A fitted model's guesses for materials that may not exist (not first-principles results):

CuTe–GaN (10-10) interface by ML-r²SCAN with HSE06 band edges (remark: this method failed a lab check) -> electron barrier 1.34 eV
Mo2ZnO5 (P3m1), interstitial hydrogen atom (H_i) by an ML model of the study of a defect (r²SCAN, against HSE06's band edges) (remark: further charges may be stable) -> defect's formation energy in mid-gap, under the growth that favours it 0.75 eV
dysprosium orthogallate (P63cm) by ML-r²SCANh (remark: without LO-TO splitting) -> top optical phonon 723 cm-1
Ni7Zr8SrO24 (P4122) by ML-r²SCAN+U -> energy of formation -2.84 eV/atom
rhombohedral B (01-12)/cubic In2O3 (100) junction by ML-r²SCAN+rVV10 (remark: this method failed a lab check) -> work of separation 3.13 J/m²
(110) Ni4YLaAs4 surface (P4/mmm) by ML-r2SCAN -> surface energy 0.83 J/m2
TiAl (101) deposited on CdF2 (110) by ML-r²SCAN+rVV10 with HSE06 band edges -> electron barrier -0.07 eV
(110) YAG surface (Ia-3d) by ML-r2SCAN -> surface energy 2.25 J/m2
zinc-blende AlSb (111)B/rhombohedral Al6Ge5 (10-11) interface by ML-r²SCAN+rVV10 with HSE06 band edges -> valence offset (film less substrate) -0.25 eV
Tl(0001) on Y2SiO5(001) (X2 oxyorthosilicate structure) by ML-r²SCAN+rVV10 with HSE06 band edges -> electron barrier 2.98 eV
Hg2Ag3Ga3Ca4Se12 (P-1), T = 300 K by ML-r²SCAN+rVV10 -> isotopically pure lattice thermal conductivity 0.37 W/(m K)
junction between InAlAs (18.75% In) and InAlP (31.25% In) grown on GaAs(110) by ML-HSE06 + spin-orbit coupling (remark: this method failed a lab check) -> electron barrier from the first layer into the second -0.06 eV